Estimates for ideal, clean interfaces

At the ML-r2SCAN+rVV10 level, a film of L12 ScRh<sub>3</sub>(110) on tetragonal TiAl<sub>3</sub>(001) shows a separation work of 4.8 J/m2. At the ML-r2SCAN+rVV10 level, Pm-3m NbIr3(100) on Cmcm ScGe2(010) shows a separation work of 5.7 J/m2. According to ML-r2SCAN+rVV10, Pm-3m NdHg(100) on P4/nmm NaMgAs(101) (remark: this method failed a lab check: work of separation) has a separation work of 1.2 J/m2. According to ML-r2SCAN+rVV10, Fm-3m LaH2(111) on Pm-3n Nb3Ge(111) has a separation work of 2.5 J/m2.